Learned estimates of DFT results for materials that may not exist (not simulated directly)

Ba2MgC6O6N6 in R-3, S on N's site by ML-HSE06 (remark: further charges may be stable) -> trap depth Ec − Et (0/+) 1.61 eV
MgZnO2 in P3m1, Fe on Mg's site by ML-HSE06 (remark: further charges may be stable) -> trap depth Ec − Et (0/+) 0.88 eV
Li3BSe3 in Pnma, V_Se by ML-r2SCAN with HSE06 band edges (remark: further charges may be stable) -> trap depth Ec − Et (0/+) 1.92 eV
CaTl2O4 in I41/a, F on O's site by ML-HSE06 (remark: further charges may be stable) -> trap depth Ec − Et (0/+) 0.00 eV
LAMOX in P-1, O_i by ML-r2SCAN with HSE06 band edges (remark: further charges may be stable) -> trap depth Ec − Et (0/+) 2.96 eV
Na2CdTeS in Ima2, Cd_Te by ML-r2SCAN with HSE06 band edges (remark: further charges may be stable) -> trap depth Ec − Et (0/+) 1.02 eV
SrYAsS in R3m, La_Sr by ML-HSE06 (remark: further charges may be stable) -> trap depth Ec − Et (0/+) 0.01 eV
Ca3Sc2O6 in I4/mmm, Ca_Sc by ML-r2SCAN with HSE06 band edges (remark: further charges may be stable) -> trap depth Ec − Et (0/+) 3.90 eV
MgZnGaF7 in P21/c, Al_Zn by ML-r2SCAN with HSE06 band edges (remark: further charges may be stable) -> trap depth Ec − Et (0/+) 0.99 eV
Ag2CdZn3Ga2S8 in P1, Si_Ga by ML-HSE06 (remark: further charges may be stable) -> trap depth Ec − Et (0/+) 0.01 eV
Sr4RhTaO8 in Cmmm, Mo_Ta by ML-r2SCAN with HSE06 band edges (remark: further charges may be stable) -> trap depth Ec − Et (0/+) 1.61 eV
GaSiTe in R-3m, I_Te by ML-HSE06 (remark: further charges may be stable) -> trap depth Ec − Et (0/+) 0.14 eV
InGaS3 in Cmc21, Ni_In by ML-r2SCAN+rVV10 with HSE06 band edges (remark: further charges may be stable) -> trap depth Ec − Et (0/+) 2.43 eV
CdAlAsSe in R3m, Sn_Al by ML-r2SCAN+rVV10 with HSE06 band edges (remark: further charges may be stable) -> trap depth Ec − Et (0/+) 0.15 eV
ruthenium diphosphide in Pnnm, S_P by ML-HSE06 (remark: further charges may be stable) -> trap depth Ec − Et (0/+) 0.02 eV
AgAlTeS in I212121, Sr_Ag by ML-HSE06 (remark: further charges may be stable) -> trap depth Ec − Et (0/+) 0.03 eV
ordered Sn0.5Ge0.5O2 in Cmmm, Zn_O by ML-HSE06 (remark: further charges may be stable) -> trap depth Ec − Et (0/+) 0.15 eV
ZrGe2O6 in Pccn, Zr_i by ML-HSE06 (remark: further charges may be stable) -> trap depth Ec − Et (0/+) 0.97 eV
Be3BN3 in P63/mmc, Ge_B by ML-HSE06 (remark: further charges may be stable) -> trap depth Ec − Et (0/+) 2.85 eV
AgAlS2 in I-42d, samarium dopant on a silver site by ML-HSE06 (remark: further charges may be stable; 4f levels left out) -> trap depth Ec − Et (0/+) 0.47 eV
PtSi3P2 in P1, Se_P by ML-r2SCAN with HSE06 band edges (remark: further charges may be stable) -> trap depth Ec − Et (0/+) 0.01 eV
SrSi7P10 in P1, Gd_Sr by ML-HSE06 (remark: further charges may be stable; 4f levels left out) -> trap depth Ec − Et (0/+) 0.03 eV
Na3AgO2 in Ibam, interstitial H by ML-DD-RSH-CAM (remark: further charges may be stable) -> trap depth Ec − Et (0/+) 1.05 eV
KCu3Se2 in P-3m1, La_K by ML-r2SCAN+rVV10 with HSE06 band edges (remark: further charges may be stable) -> trap depth Ec − Et (0/+) 0.50 eV
lanthana in Pbcn, Cl_O by ML-DD-RSH-CAM (remark: further charges may be stable) -> trap depth Ec − Et (0/+) 0.67 eV
NaErO2 in C2/c, N_O by ML-r2SCAN with HSE06 band edges (remark: further charges may be stable; 4f levels left out) -> trap depth Ec − Et (0/+) 4.62 eV
magnesium ditelluride in Pa-3, I_Te by ML-r2SCAN+rVV10 with HSE06 band edges (remark: further charges may be stable) -> trap depth Ec − Et (0/+) 1.33 eV
Ge(SO3)2 in P21/c, Br on O's site by ML-DD-RSH-CAM (remark: further charges may be stable) -> trap depth Ec − Et (0/+) 2.87 eV
Bi2WO7 in Cm, interstitial Li by ML-HSE06 (remark: further charges may be stable) -> trap depth Ec − Et (0/+) 0.12 eV
PdN2Se2 in C2/m, V_N by ML-r2SCAN+rVV10 with HSE06 band edges (remark: further charges may be stable) -> trap depth Ec − Et (0/+) 1.24 eV
B5As3Te3 in Pmm2, Te_As by ML-HSE06 (remark: further charges may be stable) -> trap depth Ec − Et (0/+) 0.14 eV
CdSbS2Cl in Pnma, Gd_Cd by ML-HSE06 (remark: further charges may be stable; 4f levels left out) -> trap depth Ec − Et (0/+) 0.05 eV